Crystal; Space group; Functional; Dimensionless Fröhlich coupling strength for electrons
Li3In2AlSe6 (lithium indium aluminum selenide); Pmna, #53; ML-r2SCAN; 1.03